Surrogate-model predictions

estimated HSE06 run on quartz (SiO2) (P3221), N_{i}-Zr_{Si} finished: association energy (neutral pair from neutral constituents, positive means attraction) = 0.42 eV
estimated r²SCAN run on ordered zinc-blende In0.5Ga0.5As (P-4m2), Bi hopping between interstitial positions, charge state +1 finished: migration barrier = 0.89 eV
ML-estimated HSE06 run on diamond-cubic Ge (Fd-3m), Bi on Ge's site next to N on Ge's site finished: association energy (E_F at midgap, positive means attraction) = 1.31 eV
surrogate HSE06 run on diamond cubic Si (Fd-3m), P_{Si}-Ag_{Si} (remark: shallow levels aren't counted) finished: (0/-1) CTL above the VBM = 0.85 eV
ML-estimated r²SCAN run on rhombohedral LaAlO3 (R-3c), Co hopping between interstitial positions, charge state +2 finished: migration barrier = 2.41 eV
ML-HSE06 run on BN (boron nitride) (No. 216), defect pair of a Zn dopant on a B site and a S dopant on a N site finished: association energy (S_{N} (q = +1) + Zn_{B} (q = -1) ⇌ (S_{N}–Zn_{B}) (q = 0), positive means attraction) = 0.71 eV
ML-HSE06 run on quartz-type GeO2, Y_{Ge}-Ti_{Ge} finished: association energy (Ti_{Ge} (q = 0) + Y_{Ge} (q = +1) ⇌ (Ti_{Ge}–Y_{Ge}) (q = +1), positive means attraction) = 0.66 eV
estimated HSE06 run on wurtzite GaN (P63mc), Mg on Ga's site next to Zr on Ga's site finished: association energy (E_F at midgap, positive means attraction) = 0.54 eV
estimated r²SCAN run on zinc-blende CdTe (F-43m), Pt hopping between interstitial positions, charge state +2 finished: migration barrier = 0.78 eV
surrogate r²SCAN run on SiC (P63mc), Mo migration by the vacancy mechanism, 4H, on C's site, paired with a vacancy of C, charge -1 finished: migration barrier = 4.22 eV
surrogate HSE06 run on ordered Hf0.5Zr0.5O2 (Pc), Li_{i}-Al_{Zr}, atomically ordered alloy finished: association energy (Al_{Zr} (q = -1) + Li_{i} (q = +1) ⇌ (Al_{Zr}–Li_{i}) (q = 0), positive means attraction) = 0.86 eV
ML-estimated HSE06 run on cubic In2O3, Te_{O}-B_{In} (remark: shallow levels aren't counted) finished: (+4/+2) CTL above the VBM = 1 eV
estimated HSE06 run on C (Fd-3m), K on C's site next to Sn on C's site (remark: shallow levels aren't counted) finished: (-2/-3) CTL above the VBM = 5.06 eV
ML-predicted r²SCAN run on ZrO2 (P42/nmc), N migration by the vacancy mechanism, tetragonal, on O's site, paired with a vacancy of O, charge +1 finished: migration barrier = 1.12 eV
ML-predicted HSE06 run on cuprite Cu2O, Re_{Cu}-Fe_{Cu} finished: association energy (neutral pair from neutral constituents, positive means attraction) = 0.35 eV
surrogate HSE06 run on beta-Ga2O3 (C2/m), N_{O}-Mn_{Ga} finished: association energy (Mn_{Ga} (q = -1) + N_{O} (q = -1) ⇌ (Mn_{Ga}–N_{O}) (q = -2), positive means attraction) = -0.79 eV
surrogate r²SCAN run on β-Si3N4 (P63/m), C hopping between interstitial positions, charge state -2 finished: migration barrier = 1.06 eV
ML-predicted HSE06 run on theta-Al2O3, Ge_{Al}-F_{O} finished: association energy (F_{O} (q = +1) + Ge_{Al} (q = +1) ⇌ (F_{O}–Ge_{Al}) (q = +2), positive means attraction) = -0.85 eV
ML-HSE06 run on zinc-blende InP (F-43m), Li_{i}-V_{P} finished: association energy (E_F at the CBM, positive means attraction) = 0.66 eV
estimated HSE06 run on 2H-MoS2 (P63/mmc), defect pair of a vanadium interstitial defect and a Cu-on-Mo substitution finished: association energy (Cu_{Mo} (q = -2) + vanadium_{i} (q = +2) ⇌ (Cu_{Mo}–vanadium_{i}) (q = 0), positive means attraction) = 2.45 eV
ML-predicted r²SCAN run on fluorite-type CaF2 (Fm-3m), vanadium hopping between interstitial positions, charge state +5 finished: migration barrier = 2.46 eV
ML-predicted HSE06 run on ZrSiO4 (I41/amd), Cl_{i}-Fe_{Zr} finished: association energy (Fe_{Zr} (q = 0) + Cl_{i} (q = +1) ⇌ (Fe_{Zr}–Cl_{i}) (q = +1), positive means attraction) = 1.07 eV
surrogate HSE06 run on ferroelectric orthorhombic HfO2, Cu_{i}-F_{O} (remark: shallow levels aren't counted) finished: (+2/0) CTL above the VBM = 4.67 eV
surrogate HSE06 run on sinoite (Si2N2O), P_{O}-Be_{Si} finished: association energy (Be_{Si} (q = 0) + P_{O} (q = +1) ⇌ (Be_{Si}–P_{O}) (q = +1), positive means attraction) = 4.44 eV
surrogate HSE06 run on cubic BAs (F-43m), C on As's site next to Mg on B's site finished: association energy (C_{As} (q = -1) + Mg_{B} (q = -1) + h⁺ ⇌ (C_{As}–Mg_{B}) (q = -1), positive means attraction) = 0.66 eV
ML-predicted HSE06 run on garnet Y3Al5O12 (Ia-3d), S hopping between interstitial positions, charge state -2 finished: migration barrier = 1.16 eV
surrogate r²SCAN run on fcc Ni (Fm-3m), vacancy-mediated B diffusion on the Ni sublattice finished: migration barrier = 1.08 eV
estimated HSE06 run on wurtzite AlN (P63mc), defect pair of a vanadium interstitial defect and a Ba-on-Al substitution finished: association energy (Ba_{Al} (q = -1) + vanadium_{i} (q = +1) ⇌ (Ba_{Al}–vanadium_{i}) (q = 0), positive means attraction) = 1.11 eV
ML-estimated HSE06 run on 2H-WS2 (P63/mmc), Zn_{W}-Se_{S} finished: association energy (neutral pair from neutral constituents, positive means attraction) = 0.19 eV
estimated HSE06 run on 2H-WSe2, Li_{W}-Li_{W} (remark: shallow levels aren't counted) finished: (0/-1) CTL above the VBM = 0.44 eV
estimated HSE06 run on cubic Y2O3 (Ia-3), Sb_{Y}-N_{O} (remark: shallow levels aren't counted) finished: (+6/+5) CTL above the VBM = 0.58 eV
estimated HSE06 run on MgO (Fm-3m), Na_{Mg}-Ge_{Mg} finished: association energy (Ge_{Mg} (q = 0) + Na_{Mg} (q = -1) ⇌ (Ge_{Mg}–Na_{Mg}) (q = -1), positive means attraction) = 0.13 eV